Surrogate-model predictions

- monoclinic HfO2 in P21/c, single Be atom replacing Hf immediately neighbouring substitutional Sr on the Hf site: ML-predicted HSE06 binding energy (positive if they attract) (between neutral defects) 2.13 eV
- α-Al2O3, nearest-neighbour configuration of a single F atom replacing O and a single S atom replacing O: ML-predicted HSE06 binding energy for all-neutral constituents 0.54 eV
- wurtzite GaN in P63mc, one H atom in an interstitial position in the first coordination shell of Cl at an interstitial site: estimated HSE06 complex binding energy with E_F at mid-gap 0.06 eV
- monoclinic ZrO2, complex of substitutional Ti on the Zr sublattice and W on the Zr site: estimated HSE06 energy gain upon Ti_Zr(0) + W_Zr(+1) → Ti_Zr–W_Zr(+1) 0.14 eV
- 4H-SiC, complex of a Mg_C substitution and Sc substituting for Si: ML-estimated HSE06 defect-pair binding energy for Mg_C(0) + Sc_Si(-1) → Mg_C–Sc_Si(-1) 1.01 eV
- w-AlN, Nb on Al's site next to Zr on Al's site: ML-HSE06 pair binding energy (Nb_Al(0) + Zr_Al(+1) → Nb_Al–Zr_Al(+1)) 0.56 eV
- c-Si, Se on Si's site next to interstitial F: ML-predicted HSE06 neutral complex dissociation energy 1.52 eV